# Values estimated by a neural network for possibly hypothetical materials (not calculations)

According to ML-r2SCAN meta-GGA, amorphous Al66Co25P9 oxide (remark: a learned potential made the glass) has a static k value of 8.8.